Surrogate-model predictions

ML-predicted HSE06 predicts that a pair made of K at an interstitial site and a N vacancy (K_{i}–V_{N}) in hexagonal BN has a binding energy (positive if they attract) (v_N(+1) + K_i(+1) → v_N–K_i(+2)) of -0.33 eV.
ML-HSE06 predicts that a pair made of a Zn vacancy and a substitutional C impurity at the O site (V_{Zn}–C_{O}) in zincite (ZnO) has a binding energy (positive if they attract) (Fermi level at mid-gap) of 3.49 eV.
ML-predicted HSE06 predicts that a pair made of vanadium at an interstitial site and H at an interstitial site in InGaZnO4 [P2/m] (ordered alloy) has a binding energy (positive if they attract) (H_i(+1) + vanadium_i(+2) → H_i–vanadium_i(+3)) of -0.43 eV.
ML-estimated HSE06 gives a pair made of a substitutional Zr impurity at the Mo site and a substitutional P impurity at the S site (Zr_{Mo}–P_{S}) in 2H-MoS2 a binding energy (positive if they attract) (P_S(-1) + Zr_Mo(-2) + 2 h⁺ → P_S–Zr_Mo(-1)) of 0.06 eV.
ML-estimated HSE06 gives a pair made of a substitutional Na impurity at the Al site and a substitutional B impurity at the Al site (Na_{Al}–B_{Al}) in alpha-Al2O3 [R-3c] a binding energy (positive if they attract) (between neutral defects) of 1.36 eV.
ML-estimated HSE06 predicts that Be on Ga's site next to Te on P's site in zinc-blende GaP [F-43m] has a binding energy (positive if they attract) (Be_Ga(-1) + Te_P(+1) → Be_Ga–Te_P(0)) of 0.7 eV.
ML-predicted HSE06 gives a pair made of a substitutional Se impurity at the O site and a substitutional La impurity at the Ge site (Se_{O}–La_{Ge}) in rutile GeO2 a binding energy (positive if they attract) (between neutral defects) of 1.03 eV.
surrogate HSE06 gives a pair made of a substitutional Te impurity at the O site and a substitutional Si impurity at the La site (Te_{O}–Si_{La}) in hexagonal La2O3 a binding energy (positive if they attract) (Si_La(+1) + Te_O(+2) → Si_La–Te_O(+3)) of 1.29 eV.
surrogate HSE06 gives interstitial Cu next to interstitial H in diamond cubic Si [Fd-3m] a binding energy (positive if they attract) (Cu_i(+1) + H_i(+1) → Cu_i–H_i(+2)) of -0.21 eV.
ML-estimated HSE06 predicts that a pair made of a substitutional Cl impurity at the P site and a substitutional C impurity at the P site (Cl_{P}–C_{P}) in zinc-blende InP [F-43m] has a binding energy (positive if they attract) (C_P(-1) + Cl_P(+2) → C_P–Cl_P(+1)) of 0.6 eV.
ML-predicted HSE06 predicts that a pair made of a substitutional Nb impurity at the Sn site and a substitutional C impurity at the O site (Nb_{Sn}–C_{O}) in alpha-SnO has a binding energy (positive if they attract) (Fermi level at the conduction band's bottom) of 0.32 eV.
surrogate HSE06 gives a pair made of N at an interstitial site and Sb at a substitutional site (N_{i}–Sb_{Ge}) in diamond-cubic Ge a binding energy (positive if they attract) (Fermi level at the valence band's top) of -0.05 eV.
ML-predicted HSE06 predicts that a pair made of a substitutional Ge impurity at the Si site and a substitutional Cd impurity at the Si site (Ge_{Si}–Cd_{Si}) in 4H-SiC has a binding energy (positive if they attract) (Cd_Si(+1) + Ge_Si(0) → Cd_Si–Ge_Si(+1)) of -0.09 eV.
ML-predicted HSE06 gives a pair made of Li at an interstitial site and a substitutional Si impurity at the As site (Li_{i}–Si_{As}) in cubic GaAs a binding energy (positive if they attract) (Fermi level at mid-gap) of 0.37 eV.
ML-estimated HSE06 predicts that P on N's site next to Sn on Si's site in beta-Si3N4 [P63/m] has a binding energy (positive if they attract) (P_N(0) + Sn_Si(-2) → P_N–Sn_Si(-2)) of 0.76 eV.
ML-predicted HSE06 gives a pair made of a substitutional P impurity at the Si site and a substitutional B impurity at the Ge site (P_{Si}–B_{Ge}) in zinc-blende Si0.5Ge0.5 [F-43m] (ordered alloy) a binding energy (positive if they attract) (B_Ge(-1) + P_Si(+1) → B_Ge–P_Si(0)) of 0.23 eV.
ML-estimated HSE06 gives a pair made of a substitutional P impurity at the O site and a substitutional Mg impurity at the Zr site (P_{O}–Mg_{Zr}) in ordered Hf0.5Zr0.5O2 [Pc] (ordered alloy) a binding energy (positive if they attract) (Mg_Zr(-2) + P_O(-1) → Mg_Zr–P_O(-3)) of -0.3 eV.
estimated HSE06 gives a pair made of a substitutional Li impurity at the Ga site and a substitutional La impurity at the Ga site (Li_{Ga}–La_{Ga}) in beta-Ga2O3 a binding energy (positive if they attract) (Fermi level at the host's own trapped hole's level) of 0.9 eV.
ML-HSE06 gives a pair made of Co at an interstitial site and a substitutional Li impurity at the Hf site (Co_{i}–Li_{Hf}) in m-HfO2 a binding energy (positive if they attract) (Li_Hf(-3) + Co_i(+1) → Li_Hf–Co_i(-2)) of 1.79 eV.
surrogate HSE06 predicts that a pair made of a substitutional Te impurity at the O site and a substitutional Sn impurity at the In site (Te_{O}–Sn_{In}) in bixbyite In2O3 has a binding energy (positive if they attract) (Sn_In(+1) + Te_O(+6) → Sn_In–Te_O(+7)) of -1.84 eV.
estimated HSE06 predicts that a pair made of O at an interstitial site and N at a substitutional site (O_{i}–N_{C}) in C [Fd-3m] has a binding energy (positive if they attract) (N_C(+1) + O_i(0) → N_C–O_i(+1)) of 1.26 eV.
ML-estimated HSE06 gives a pair made of a Cu vacancy and a substitutional Fe impurity at the Cu site (V_{Cu}–Fe_{Cu}) in Cu2O [Pn-3m] a binding energy (positive if they attract) (Fermi level at mid-gap) of 0.81 eV.
ML-predicted HSE06 gives Ta on Be's site next to interstitial vanadium (V, which isn't a vacancy) in wurtzite BeO [P63mc] a binding energy (positive if they attract) (Ta_Be(-1) + vanadium_i(-1) → Ta_Be–vanadium_i(-2)) of 2.63 eV.
ML-HSE06 gives In on Al's site next to interstitial Na in wurtzite AlN [P63mc] a binding energy (positive if they attract) (In_Al(0) + Na_i(+1) → In_Al–Na_i(+1)) of 0.09 eV.
surrogate HSE06 predicts that a pair made of a Si vacancy and a substitutional Mg impurity at the Si site (V_{Si}–Mg_{Si}) in Si2N2O [Cmc21] has a binding energy (positive if they attract) (Mg_Si(0) + v_Si(+1) → Mg_Si–v_Si(+1)) of 2.59 eV.
ML-estimated HSE06 predicts that a pair made of Cr at an interstitial site and a substitutional Zn impurity at the Si site (Cr_{i}–Zn_{Si}) in alpha-quartz SiO2 has a binding energy (positive if they attract) (Zn_Si(-1) + Cr_i(+1) → Zn_Si–Cr_i(0)) of 3.79 eV.
estimated HSE06 gives a pair made of a substitutional In impurity at the Ga site and a substitutional Cu impurity at the Ga site (In_{Ga}–Cu_{Ga}) in wurtzite GaN a binding energy (positive if they attract) (between neutral defects) of 0.04 eV.
surrogate HSE06 gives Al on W's site next to Se on S's site in 2H-WS2 [P63/mmc] a binding energy (positive if they attract) (Al_W(-3) + Se_S(0) → Al_W–Se_S(-3)) of -0.07 eV.
estimated HSE06 predicts that interstitial Cu next to interstitial Li in CaF2 [Fm-3m] has a binding energy (positive if they attract) (Fermi level at mid-gap) of -0.21 eV.
surrogate HSE06 predicts that a pair made of a substitutional Re impurity at the Zr site and a substitutional Lu impurity at the Zr site (Re_{Zr}–Lu_{Zr}) in monoclinic ZrO2 [P21/c] has a binding energy (positive if they attract) (Lu_Zr(-1) + Re_Zr(+2) → Lu_Zr–Re_Zr(+1)) of 0.51 eV.
ML-HSE06 gives a pair made of a Te vacancy and a substitutional La impurity at the Cd site (V_{Te}–La_{Cd}) in zinc-blende CdTe [F-43m] a binding energy (positive if they attract) (La_Cd(+1) + v_Te(0) + e⁻ → La_Cd–v_Te(0)) of 0.51 eV.
estimated HSE06 gives a pair made of a W vacancy and a substitutional Si impurity at the W site (V_{W}–Si_{W}) in 2H-WSe2 a binding energy (positive if they attract) (Si_W(-1) + v_W(0) → Si_W–v_W(-1)) of 0.9 eV.